Task: estimate the ML-r2SCAN+rVV10 result for amorphous tantalum lanthanum aluminum oxide (La/(Ta+La+Al) = 0.39, Al/(Ta+La+Al) = 0.21) (remark: a learned potential made the glass).
Answer: elastic modulus (E) 92 GPa